Surrogate-model predictions

1. HfO2 (Pca21), Lu replacing a Hf atom paired with an extra, interstitial O atom: ML-HSE06 (remark: shallow levels aren't counted) transition level for -1/-3 relative to the VBM 2.47 eV